A fitted model's guesses for materials that may not exist (not simulated directly):

## Cs4La3BiSe8 (R-3m)
ML-HSE results
estimated band gap: 2.90 eV

## PoAsPSeO (P4/nmm, no. 129)
ML-HSE results
estimated band gap: 0.09 eV

## Cs5LaBi4S10 (C2/m, no. 12)
ML-HSE results
estimated band gap: 2.42 eV

## ordered BaLiAl2.25In0.75N4 (Pc, no. 7)
ML-HSE results
estimated band gap: 3.26 eV

## ZnRhSnO6 (P4_2nm, no. 102)
ML-HSE results
estimated band gap: 1.03 eV

## Pb7PdTi12O32 (Cm, no. 8)
ML-HSE06+D3 results
estimated band gap: 2.67 eV

## SrAu2Cl8 (I422, no. 97)
ML-HSE results
estimated band gap: 2.74 eV

## PdV2O6 (P-1)
ML-HSE results
estimated band gap: 2.07 eV